1. strontium indium iron oxide Sr₂InFeO₆ [#225], at T = 300 K: ML-r²SCAN+U isochoric heat capacity 2.76 MJ/(m³ K)
2. Zn2V2O7 [P-1], at 300 K: ML-r2SCAN isochoric heat capacity 2.65 MJ/(m³ K)
3. PtFe₃Au₃BaO₁₂ [#146], at T = 300 K: ML-r²SCAN+U isochoric heat capacity 2.75 MJ/(m³ K)
4. Si3As2 [P63/mmc], at 300 K: ML-r²SCAN+rVV10 isochoric heat capacity 1.56 MJ/(m³ K)
5. iron zirconium oxide Fe₂ZrO₅ [#15], at T = 300 K: ML-r²SCAN+U isochoric heat capacity 2.86 MJ/(m³ K)
6. niobia (Nb₂O₅) [#8], at T = 300 K: ML-r2SCAN isochoric heat capacity 2.36 MJ/(m³ K)
7. rubidium zinc phosphide RbZn₄P₃ [#123], at T = 300 K: ML-r2SCAN isochoric heat capacity 1.85 MJ/(m³ K)
8. gallium aluminum selenide GaAlSe₃ [#36], at T = 300 K: ML-r²SCAN+rVV10 isochoric heat capacity 1.65 MJ/(m³ K)
9. FeMg₂Ge₂O₇ [#113], at T = 300 K: ML-r²SCAN+U isochoric heat capacity 2.59 MJ/(m³ K)
10. calcium gallium arsenide CaGa₂As₂ [#194], at T = 300 K: ML-r2SCAN isochoric heat capacity 1.71 MJ/(m³ K)
11. Sr₄N₂HCl [#166], at T = 300 K: ML-r2SCAN isochoric heat capacity 1.69 MJ/(m³ K)
12. diarsenic pentoxide (As₂O₅) [#59], at T = 300 K: ML-r2SCAN isochoric heat capacity 2.42 MJ/(m³ K)
13. SbO(TeO3) [P21/c], at 300 K: ML-r²SCAN+U isochoric heat capacity 2.30 MJ/(m³ K)
14. Sn₃WAs₆O₂₄ [#146], at T = 300 K: ML-r2SCAN isochoric heat capacity 1.99 MJ/(m³ K)
15. Lu4Zr4O11 [P1], at 300 K: ML-r2SCAN isochoric heat capacity 2.46 MJ/(m³ K)
16. EuCuAs4P19 [Pnma], at 300 K: ML-r2SCAN isochoric heat capacity 1.65 MJ/(m³ K)
17. erbium oxide fluoride (ErOF) [#129], at T = 300 K: ML-r2SCAN isochoric heat capacity 2.73 MJ/(m³ K)
18. neodymium orthochromite (NdCrO₃) [#2], at T = 300 K: ML-r2SCAN isochoric heat capacity 2.78 MJ/(m³ K)
19. samarium manganese titanium oxide Sm₂MnTiO₆ [#14], at T = 300 K: ML-r²SCAN+U isochoric heat capacity 2.73 MJ/(m³ K)
20. Zn₈Mg₂₃GeS₃₂ [#111], at T = 300 K: ML-r2SCAN isochoric heat capacity 1.65 MJ/(m³ K)
21. Na16In4GeTe12 [I23], at 300 K: ML-r2SCAN isochoric heat capacity 1.29 MJ/(m³ K)
22. lithium barium ruthenium oxide LiBa₃RuO₆ [#167], at T = 300 K: ML-r2SCAN isochoric heat capacity 2.29 MJ/(m³ K)
23. CoZr3F15 [R-3c], at 300 K: ML-r²SCAN+U isochoric heat capacity 2.81 MJ/(m³ K)
24. Cu₂SiB₂Sb₂O₁₂ [#2], at T = 300 K: ML-r2SCAN isochoric heat capacity 2.58 MJ/(m³ K)
25. Ba2HBr2F [P4/nmm], at 300 K: ML-r2SCAN isochoric heat capacity 1.39 MJ/(m³ K)
26. PbCu₂Te₂O₆Cl₂ [#4], at T = 300 K: ML-r2SCAN isochoric heat capacity 2.05 MJ/(m³ K)
27. Ba3Nb2Zn9C12O41 [R3m], at 300 K: ML-r2SCAN isochoric heat capacity 2.36 MJ/(m³ K)
28. lithium gallium sulfide Li₃GaS₃ [#62], at T = 300 K: ML-r2SCAN isochoric heat capacity 1.93 MJ/(m³ K)
29. calcium manganese titanium oxide Ca₂MnTiO₅ [#46], at T = 300 K: ML-r²SCAN+U isochoric heat capacity 2.70 MJ/(m³ K)
30. indium triiodide (InI₃) [#148], at T = 300 K: ML-r²SCAN+rVV10 isochoric heat capacity 1.03 MJ/(m³ K)
31. AgIn₂AlB₂Se₈ [#2], at T = 300 K: ML-r²SCAN+rVV10 isochoric heat capacity 1.55 MJ/(m³ K)
32. strontium hexafluorogermanate (SrGeF₆) [#148], at T = 300 K: ML-r2SCAN isochoric heat capacity 2.23 MJ/(m³ K)